Crystal; Theory; Remark; φ_Bp [eV]
Sn₄As₃ on a Si(110) substrate; ML-r2SCAN with HSE06 band edges; this method failed a lab check; 0.53
Ni₂Ge on a Si(110) substrate; ML-r2SCAN with HSE06 band edges; this method failed a lab check; 0.61
BaGe₆ on a 6H-SiC(0001) substrate; ML-r2SCAN with HSE06 band edges; this method failed a lab check; 2.18
Ta₅Si₃ on an O-terminated diamond(111) substrate; ML-r2SCAN with HSE06 band edges; this method failed a lab check; 2.01